# Properties predicted by machine learning for real and hypothetical materials (not calculations)

ML-r2SCAN+rVV10 gives Cs₂NaTe₇ (P2₁/c) a mean electron mass of 0.69 electron masses.
ML-DFT (r2SCAN) gives Y8Sb3AsO8 (P42/mnm) a bulk modulus of 86 GPa.